Estimated by a model fitted to DFT

Within ML-estimated r2SCAN+rVV10, YB12(100) [Fm-3m] deposited on Ca2Ta2O7(100) [Fd-3m] (remark: this method failed a lab check: work of separation) is found to have an interface separation energy of 1.5 J m⁻².

Within ML-estimated r2SCAN+rVV10, Cu3Au(111) [Pm-3m] deposited on NiMnSb(111) [F-43m] is found to have an interface separation energy of 2.8 J m⁻².

Within ML-estimated r2SCAN+rVV10, Cu(111) [Fm-3m] deposited on ScSe(100) [Fm-3m] is found to have an interface separation energy of 1.5 J m⁻².

AlSb(110) [F-43m] deposited on YCrO3(100) [Pnma] was studied in ML-estimated r2SCAN+rVV10, where its interface separation energy equals 1.3 J m⁻².

ZrPtGe(101) [Pnma] deposited on Hf2S(10-10) [P6_3/mmc] was studied in ML-estimated r2SCAN+rVV10, where its interface separation energy equals 2.7 J m⁻².

Pm-3m ZrRu(100) on R-3c Ni3C(01-12) was studied in ML-estimated r2SCAN+rVV10, where its interface separation energy equals 4.6 J m⁻².

Im-3m W(110) on I4/mmm Th2N2Te(103) was studied in ML-estimated r2SCAN+rVV10 (remark: this method failed a lab check: work of separation), where its interface separation energy equals 2.2 J m⁻².

NbN(10-10) [P-6m2] deposited on WC(11-20) [P-6m2] was studied in ML-estimated r2SCAN+rVV10, where its interface separation energy equals 3.3 J m⁻².